Values estimated by a neural network for possibly hypothetical materials (not simulated directly):

[ML-DFT (r2SCAN)] KIr₂O₆ in P3̄1m, neutral vacancy on the O sublattice (V_O), O-rich growth conditions: formation energy = 2.28 eV
[ML-r2SCAN+rVV10] SiSe₂ in P6₃/mmc, neutral vacancy on the Si sublattice (V_Si), Si-rich growth conditions: formation energy = 2.35 eV
[ML-r2SCAN+U] Li₈Hf₇TiSi₈O₃₆ in Pbcn, neutral vacancy on the O sublattice (V_O), O-rich growth conditions: formation energy = 5.88 eV
[ML-DFT (r2SCAN)] CoAsS in P213, neutral S vacancy, S-rich: formation energy = 3.61 eV
[ML-DFT (r2SCAN)] Pd₃Co₄Ge in Im3̄m, neutral vacancy on the Co sublattice (V_Co), Co-rich growth conditions: formation energy = 0.60 eV
[ML-DFT (r2SCAN)] La3AgO2S3 in Pnma, neutral Ag vacancy, Ag-rich: formation energy = 0.84 eV
[ML-DFT (r2SCAN)] MgIrO₃ in C2/c, neutral vacancy on the Mg sublattice (V_Mg), Mg-rich growth conditions: formation energy = 6.07 eV
[ML-DFT (r2SCAN)] Ga₄GeTe₄ in Pnma, neutral vacancy on the Te sublattice (V_Te), Te-rich growth conditions: formation energy = 2.33 eV
[ML-DFT (r2SCAN)] TiGaGe in P4/nmm, neutral vacancy on the Ga sublattice (V_Ga), Ga-rich growth conditions: formation energy = 1.22 eV
[ML-DFT (r2SCAN)] CaPdAl in P2₁/c, neutral vacancy on the Ca sublattice (V_Ca), Ca-rich growth conditions: formation energy = 2.48 eV
[ML-DFT (r2SCAN)] La7YMnSi4Ge7 in Cmmm, neutral La vacancy, La-rich: formation energy = 3.46 eV
[ML-DFT (r2SCAN)] Y₂Co₃Ga₄ in Fdd2, neutral vacancy on the Ga sublattice (V_Ga), Ga-rich growth conditions: formation energy = 1.62 eV
[ML-DFT (r2SCAN)] YPd₂In in Pnma, neutral vacancy on the Y sublattice (V_Y), Y-rich growth conditions: formation energy = 3.50 eV
[ML-DFT (r2SCAN)] Ga12SbPt4Au4 in Pnnm, neutral Sb vacancy, Sb-rich: formation energy = 1.36 eV
[ML-DFT (r2SCAN)] Ti5Rh4 in R-3m, neutral Rh vacancy, Rh-rich: formation energy = 2.55 eV
[ML-DFT (r2SCAN)] ScTi2GeN2 in R-3m, neutral N vacancy, N-rich: formation energy = 3.90 eV